Wherever a method is named below, the value is a machine-learned estimate of what it would give, not a calculation or measurement. Some random noise has been added.

Based on ML-estimated HSE06, the pair binding energy (energy of the isolated neutral defects minus that of the neutral pair) for La2O3 containing an interstitial vanadium atom and Cl on the O sublattice as nearest neighbours is estimated at 0.3 eV.
Entry for the nearest-neighbour configuration of Si substituting for Se and a single B atom replacing W in monolayer WSe2: ML-estimated HSE06 association energy (energy released on pairing, with all species neutral) = 2.14 eV.
Evaluating the defect-pair binding energy (all species neutral, positive for attraction) for an added Mo atom on top of the layer next to an adsorbed Pt atom in monolayer MoS2 with ML-estimated HSE06 gives 3.2 eV.
At the ML-estimated HSE06 level, the binding energy (cost of moving the two defects far apart, all species neutral) for the first-neighbour pair formed by a single Ti atom replacing Y and the P-on-Y substitution in Y2O3 is about 0.9 eV.
ML-estimated HSE06 | an empty Zr lattice site paired with Br substituting for O at nearest-neighbour distance in HfZrO4 (remark: all defects neutral) | binding energy | about 6.4 eV
For the defect-defect binding energy for an interstitial Zr atom paired with W on the Ce sublattice at nearest-neighbour distance in CeO2 (remark: all defects neutral), the ML-estimated HSE06 value is 1.04 eV.
For the pairing energy (isolated neutral defects minus neutral pair, positive if bound) for one vanadium atom in an interstitial position as a nearest neighbour of one Pt atom in an interstitial position in wurtzite ZnO, the ML-estimated HSE06 value is 2.4 eV.
